Machine-learning estimates for materials that may not exist (not simulated directly)

| formula | space group | case | functional | remark | result |
|---|---|---|---|---|---|
| Cr3Mn on amorphous HfO2 | - | - | ML-r²SCAN | a learned potential made the glass; this method failed a lab check | effective workfunction Φ_eff 3.94 eV |
| 4H-SiC channel with an amorphous Sm0.7La0.3O1.5 dielectric | - | - | ML-r2SCAN with hybrid band edges | a learned potential made the glass; this method failed a lab check; 4f levels left out | conduction-band offset ΔE_c (Sm0.7La0.3O1.5 minus 4H-SiC) -0.23 eV |
| Ru3Bi on amorphous SiO2 | - | - | ML-r²SCAN | a learned potential made the glass | unrelaxed work of separation 0.05 J/m2 |
| Mn | P4132 | dilute Sn solute | ML-r²SCAN | - | solution energy relative to the elemental solute -0.06 eV |
| W with O in solid solution (550 K) | - | - | ML-r²SCAN | - | grain-boundary segregation free energy ΔG_seg -3.16 eV |
| ordered RaTe0.5Se0.5 | P-421m | - | ML-r²SCAN | - | r2SCAN high-frequency relative permittivity 5.01 |
| NaSbO3/BaxSr1−xTiO3 (x = 0.5) heterostructure grown on CaZr0.5Ge0.5O3(001) | - | - | an ML model of a dielectric-dependent hybrid+SOC | this method failed a lab check | ΔE_v (NaSbO3 relative to Ba0.5Sr0.5TiO3) -1.23 eV |
| Nb(110) coating on Li2SiO3(100) | - | - | ML-r2SCAN+rVV10 with HSE06 band edges | - | n-type SBH 2.08 eV |
| TiAu3 | I4/mmm | (112) surface | ML-r²SCAN | - | surface energy per unit area 1.24 J/m2 |
| NaAgZr2F11 | P-1 | - | ML-r²SCAN | without LO-TO splitting | highest phonon wavenumber at q = 0 (without LO–TO splitting) 618 1/cm |
| SrV(AsO4)2 (010) | C2/m | from the bulk band edges | ML-r2SCAN+U | - | ionisation energy 7.07 eV |
| a-Se-Ti-Te (34 at.% Ti and 16 at.% Te, balance Se) | - | - | ML-r2SCAN+rVV10 | a learned potential made the glass | energy of formation from the elements -0.93 eV per atom |
| LiAlH3BP2O10 | C2/c | - | ML-r²SCAN | - | E_f -2.30 eV per atom |
| Ba3SbN | P63/mmc | La on Ba's site, in the growth that favours it most | ML-r2SCAN+rVV10 with HSE06 band edges | further charges may be stable | ΔH_f (E_F = E_VBM + E_g/2) -0.25 eV |
| TiGe2/GaAs(110) Schottky contact | - | - | ML-r2SCAN with HSE06 band edges | this method failed a lab check | n-type SBH 0.54 eV |
| FeNi3/SiGe(100) Schottky contact | - | - | ML-r2SCAN with HSE06 band edges | this method failed a lab check | n-type SBH 0.69 eV |